Surrogate-model predictions

Sr₂TiO₄ (001)/K (110) interface / ML-r2SCAN+rVV10 (remark: this method failed a lab check: a work of adhesion's change between two substrates) / work of interfacial separation per unit area 0.31 J m⁻²